Values estimated by a neural network for materials that may not exist

We ran ML-r²SCAN on a-Si$_{0.47}$Sr$_{0.32}$Sc$_{0.19}$Ti$_{0.02}$O$_{1.274}$N$_{0.207}$ (remark: a learned potential made the glass) and found that its ΔE$_f$ is -3.0 eV per atom.
When monolayer WS2 on WSi2(110) is calculated with ML-r²SCAN+rVV10, the energy per unit area to separate the interface into unrelaxed slabs is 0.7 J m-2.